Rough figures, taken from calculations and perturbed at random

Within approximate r2SCAN, Ta substituting Nb and migrating via a Nb vacancy in Nb (bcc) is found to have a diffusion barrier (in all three dimensions) of 0.9 eV. Within approximate r2SCAN, boron migration by the interstitial mechanism in LiTaO3 in R3c (rhombohedral, charge +3) is found to have an energy barrier for diffusion (excluding formation) (along [1 2 -1]) of 0.83 eV. Interstitial Mn in charge state +3 in rutile SnO2 (unpaired electrons: 4) was studied in approximate HSE06, where its long-range migration barrier (along [0 0 1]) equals 0.59 eV. Within approximate r2SCAN, mobile interstitial Be, q = +2 in Ga2O3 (β-phase) is found to have a migration enthalpy (along [0 1 0]) of 0.8 eV. Within approximate r2SCAN, Br_i [+1] in zinc-blende GaAs is found to have a rate-limiting migration barrier (in all three dimensions) of 1.77 eV. Within approximate r2SCAN, Al on Zn moving with a neighbouring V_Zn in charge state -1 in ZnTe in F-43m (zinc-blende) is found to have a migration energy (in all three dimensions) of 1.44 eV. Within approximate r2SCAN, Pd migration by the vacancy mechanism in Ru in P63/mmc (hcp, on Ru's site, paired with a vacancy of Ru) is found to have a migration barrier (in all three dimensions) of 2.14 eV. Within approximate r2SCAN, Cu in interstitial configuration with charge +1 in zinc-blende AlAs is found to have a hopping barrier for long-range diffusion (in all three dimensions) of 0.57 eV. Migration of interstitial Al in MoS2 in P63/mmc (bulk 2H, charge +1) was studied in approximate HSE06, where its migration energy (within the (0 0 1) plane) equals 1.36 eV. Within approximate HSE06, Br migration by the interstitial mechanism in GeO2 in P3121 (α-quartz, charge -1) is found to have a migration barrier (along [0 0 1]) of 0.23 eV. Interstitial Au atoms in charge state -1 in Hf0.5Zr0.5O2 in hafnia's polar orthorhombic form, with Hf and Zr in alternate (001) planes was studied in approximate r2SCAN (remark: In r2SCAN a form with the displaced host atom further from the guest, or the host further rearranged, lies up to 0.1 eV below the lowest compact form), where its activation energy for migration (along [1 0 0]) equals 1.04 eV.